Surrogate-model predictions

Calculations on the HfB₂(112̄0) (P6/mmm)/RuAl(110) (Pm3̄m) interface with surrogate r2SCAN+rVV10 yield an interfacial work of separation of 4.81 J m⁻².
With surrogate r2SCAN+rVV10, we obtain for the Si(111) (Fd3̄m)/SrCl₂(110) (Fm3̄m) interface an interfacial work of separation of 0.7 J m⁻².
With surrogate r2SCAN+rVV10, we obtain for Pm-3m Sr3SnO(100) on I4/mmm OsAl2(001) (remark: this method failed a lab check: work of separation) an interfacial work of separation of 1.7 J m⁻².
With surrogate r2SCAN+rVV10, we obtain for Pm-3m ZrRu(100) on P42/mnm SnO2(100) (remark: this method failed a lab check: work of separation) an interfacial work of separation of 4.82 J m⁻².
Calculations on Re(0001) on RuSi(110) (caesium chloride structure) with surrogate r2SCAN+rVV10 (remark: this method has passed no lab check, and failed one on pairs that react) yield an interfacial work of separation of 4.68 J m⁻².
Calculations on R-3m RbHoSe2(0001) on Fm-3m KI(100) with surrogate r2SCAN+rVV10 yield an interfacial work of separation of 0.21 J m⁻².
Calculations on the Nb₅N₆(0001) (P6₃/mcm)/TiTe₂(0001) (P3̄m1) interface with surrogate r2SCAN+rVV10 yield an interfacial work of separation of 1.79 J m⁻².
Calculations on the CaSnO₃(011̄2) (R3̄)/Li₂CeN₂(0001) (P3̄m1) interface with surrogate r2SCAN+rVV10 yield an interfacial work of separation of 1.12 J m⁻².
Calculations on the PtIn₂(111) (Fm3̄m)/Hf₃AlN(001) (Cmcm) interface with surrogate r2SCAN+rVV10 yield an interfacial work of separation of 2.21 J m⁻².
With surrogate r2SCAN+rVV10, we obtain for P6/mmm BaAg5(0001) on Fm-3m LaS(100) an interfacial work of separation of 1.13 J m⁻².
With surrogate r2SCAN+rVV10, we obtain for the Mo₂N(001) (I4₁/amd)/NbRh₃(100) (Pm3̄m) interface an interfacial work of separation of 4.18 J m⁻².
With surrogate r2SCAN+rVV10, we obtain for Pm-3m TmAu(100) on P42/mnm TiO2(100) (remark: this method failed a lab check: work of separation) an interfacial work of separation of 2.37 J m⁻².